Estimates for ideal, clean interfaces

* Pnma MgB4(100) on P63mc MgTe(10-10): ML-r²SCAN+rVV10 work of separation 0.7 J/m²
* Pm3̄m ScRh₃(100) with a P4/mmm TiAl(101) overlayer: ML-r²SCAN+rVV10 work of separation 5.3 J/m²
* Li(110)/LaInO₃(010): ML-r²SCAN+rVV10 (remark: this method failed a lab check: a work of adhesion's change between two substrates) work of separation 3.4 J/m²
* P4/nmm BiOI(001) with a Pnma TiSi(110) overlayer: ML-r²SCAN+rVV10 (remark: this method failed a lab check: work of separation) work of separation 0.5 J/m²
* P4/mmm NbRu(101) on P63/mmc VP(10-10): ML-r²SCAN+rVV10 work of separation 3.8 J/m²
* P6/mmm FeSn(20-21) on Pnma SrCO3(101): ML-r²SCAN+rVV10 (remark: this method failed a lab check: work of separation) work of separation 0.7 J/m²
* Sr(111)/polar orthorhombic hafnia-structured HfO₂(100): ML-r²SCAN+rVV10 (remark: this method failed a lab check: a work of adhesion's change between two substrates) work of separation 1.4 J/m²
* P4̄m2 CdZnTe₂(100) [zincblende (110)] with a Pnma PtSi(101) overlayer: ML-r²SCAN+rVV10 (remark: this method failed a lab check: work of separation) work of separation 1.1 J/m²
* P6/mmm VB2(10-12) on P4/mmm TiAl(001): ML-r²SCAN+rVV10 work of separation 5.6 J/m²
* Pm3̄m TiTc(110) with a P4/mbm Nb₃B₂(100) overlayer: ML-r²SCAN+rVV10 work of separation 4.9 J/m²
* P21/m Ir4Si5(001) on I-42d CdGeAs2(100): ML-r²SCAN+rVV10 (remark: this method failed a lab check: work of separation) work of separation 2 J/m²
* P6₃/m PrBr₃(101̄1) with a Cmce P(010) overlayer: ML-r²SCAN+rVV10 work of separation 0.2 J/m²
* P6̄m2 TaN(101̄0) with a Pm3̄m ZrRu(110) overlayer: ML-r²SCAN+rVV10 work of separation 3.2 J/m²
* Pm3̄m YbHg(110) with a P6₃/mmc Ti(101̄1) overlayer: ML-r²SCAN+rVV10 work of separation 2.6 J/m²
* P3̄m1 SrZn₂P₂(0001) with a P4/nmm InBi(001) overlayer: ML-r²SCAN+rVV10 (remark: this method failed a lab check: work of separation) work of separation 0.5 J/m²
* P3̄m1 CaMg₂N₂(0001) with an I4₁/amd GdVO₄(100) overlayer: ML-r²SCAN+rVV10 work of separation 1 J/m²